# Predictions of a model fitted to DFT for known or invented materials (not first-principles results)

[ML-r²SCAN] zinc selenide (110) with a calcium monosilicide overlayer: specific interface energy γi = -1.6 J/m²
[ML-r²SCAN] NiWB2 in No. 63, (0 2 1) facet: r2SCAN-calculated hydrogen adsorption energy ΔE_H = -0.7 eV
[ML-r²SCAN] hafnium metal (Hf) in No. 139, dilute Cu impurity: enthalpy of solution from the pure element = 0.5 eV
[ML-r2SCAN+rVV10 with HSE06 band edges] Ti(0001) on MgF2(100) (rutile structure): Schottky barrier Φn = 2.4 eV
[ML-r²SCAN] BaRa2WN4 in Pbca: formation energy per atom = -1.0 eV/atom
[ML-HSE06] SrCuF6 in P-1: ion-clamped dielectric constant = 3.4
[ML-r²SCAN] RbB4CN3 in No. 63, at T = 300 K: lattice thermal conductivity κl in the absence of isotopic disorder = 33 W/mK
[ML-r2SCAN+U] BaFe4Cu4Pb3O12 in P-1: bulk modulus K = 72 GPa
[ML-r2SCAN+rVV10] amorphous Sb68W19Ge13 oxide (remark: a learned potential made the glass): energy of formation = -1.6 eV/atom
[ML-r2SCAN+rVV10] bismuth(0001) on wurtzite-structured zinc oxide (10−10) (remark: this method failed a lab check): ideal work of separation = 0.6 J/m²
[ML-r2SCAN with HSE06 band edges] ordered Mg0.8Zn0.2O in No. 12, nitrogen at the oxygen position (NO), growth conditions most conducive to defect formation (remark: further charges may be stable): defect formation energy at mid-gap = 2.6 eV
[ML-r²SCAN] amorphous aluminum tantalum hafnium oxynitride (Al0.54Ta0.35Hf0.11O1.506N0.266) (remark: a learned potential made the glass): static relative permittivity = 14
[ML-r²SCAN] amorphous La54Hf35Al11 oxynitride with 38% N (remark: a learned potential made the glass): static relative permittivity = 24
[ML-r2SCAN+rVV10] SnSi2O5 in No. 141, (1 0 0) facet: ionization energy = 6.2 eV
[ML-HSE06 with spin–orbit coupling] In0.125Al0.875As0.625P0.375/GaAsP (37.5% P) heterostructure, pseudomorphic on GaP(001) (remark: this method failed a lab check): CBM of GaAs0.625P0.375 relative to In0.125Al0.875As0.625P0.375 = 0.5 eV
[ML-RPBE] AlMo3V4 in No. 160, (11-20) facet: RPBE-calculated hydrogen adsorption energy ΔE_H* = -0.8 eV